Surrogate-model predictions

* monoclinic hafnia, O self-interstitial paired with a Cd-for-Hf substitution: estimated HSE (remark: shallow levels aren't counted) transition level above valence band (-2/-4) 2.95 eV
* C-type scandia, Si-for-Sc substitution paired with a Mo-for-Sc substitution: estimated HSE binding energy (positive if they attract) (Fermi level at the conduction band's bottom) 0.2 eV
* BN (space group P63/mmc), La migration by the interstitial mechanism, hexagonal, charge +3: surrogate r²SCAN migration barrier 0.82 eV
* β-gallium(III) oxide, Mn hopping between interstitial positions, q=+1: ML-r²SCAN migration barrier 0.34 eV
* α-quartz GeO2 (space group P3121), Na on Ge's site next to Ti on Ge's site: ML-predicted HSE binding energy (positive if they attract) (Na_Ge(+1) + Ti_Ge(0) → Na_Ge–Ti_Ge(+1)) 0.85 eV
* IGZO (InGaZnO4) (space group P2/m), Nb-for-Ga substitution paired with a Li-for-Zn substitution, an ordered alloy: ML-HSE binding energy (positive if they attract) (Li_Zn(-1) + Nb_Ga(+2) → Li_Zn–Nb_Ga(+1)) 0.88 eV
* monoclinic zirconium dioxide, Ni at an interstitial site paired with F at an interstitial site: ML-HSE (remark: shallow levels aren't counted) transition level below conduction band (0/-1) 1.82 eV
* sapphire (aluminum oxide), Zn-for-Al substitution paired with a P-for-O substitution: estimated HSE binding energy (positive if they attract) (P_O(-1) + Zn_Al(-1) → P_O–Zn_Al(-2)) -0.22 eV
* HfSiO4 (space group I41/amd), Be on Si's site next to Ti on Hf's site: ML-HSE (remark: shallow levels aren't counted) transition level above valence band (0/-1) 1.46 eV
* tungstenite (tungsten disulfide) (space group P63/mmc), O-for-S substitution paired with a Na-for-W substitution: estimated HSE binding energy (positive if they attract) (Na_W(-2) + O_S(0) → Na_W–O_S(-2)) 0.98 eV
* alpha-quartz silica (space group P3221), Se-for-O substitution paired with a B-for-Si substitution: ML-HSE (remark: shallow levels aren't counted) transition level above valence band (+1/0) 2.5 eV
* fluorite-type calcium fluoride, Ge hopping between interstitial positions, q=+4: surrogate r²SCAN migration barrier 2.5 eV
* hexagonal La2O3 (space group P-3m1), Cl on O's site next to Si on La's site: ML-predicted HSE (remark: shallow levels aren't counted) transition level above valence band (+4/+2) 0.5 eV
* silicon (Si), Co hopping between interstitial positions, q=+2: surrogate r²SCAN migration barrier 0.62 eV
* anatase titanium dioxide, Mn hopping between interstitial positions, q=0: ML-HSE migration barrier 0.94 eV
* CuAu-I ordered In0.5Ga0.5As, Ta-for-In substitution paired with a C-for-Ga substitution, an ordered alloy: ML-predicted HSE binding energy (positive if they attract) (C_Ga(+1) + Ta_In(+1) → C_Ga–Ta_In(+2)) -0.14 eV
* 4H-silicon carbide (space group P63mc), Cl at an interstitial site paired with a Pt-for-C substitution: ML-estimated HSE (remark: shallow levels aren't counted) transition level above valence band (+2/+1) 0.89 eV
* wurtzite GaN (space group P63mc), Mn on Ga's site next to Zn on Ga's site: ML-HSE binding energy (positive if they attract) (between neutral defects) 1.19 eV
* diamond (carbon), F at an interstitial site paired with substitutional Bi: ML-HSE (remark: shallow levels aren't counted) transition level below conduction band (-1/-2) 0.6 eV
* 2H-MoS2 (space group P63/mmc), Sb on Mo's site next to Ti on Mo's site: ML-estimated HSE (remark: shallow levels aren't counted) transition level above valence band (-1/-2) 0.58 eV
* bixbyite indium(III) oxide (space group Ia-3), Mn at an interstitial site paired with F at an interstitial site: ML-predicted HSE binding energy (positive if they attract) (F_i(-1) + Mn_i(+2) → F_i–Mn_i(+1)) 1 eV
* aluminum nitride (AlN), Be at an interstitial site paired with a Ga-for-Al substitution: ML-HSE (remark: shallow levels aren't counted) transition level above valence band (+2/0) 3.79 eV
* germanium (Ge), Ni at an interstitial site paired with substitutional In: ML-estimated HSE binding energy (positive if they attract) (between neutral defects) 0.39 eV
* zinc oxide (ZnO), Nb hopping between interstitial positions, q=+5: ML-predicted HSE migration barrier 1.61 eV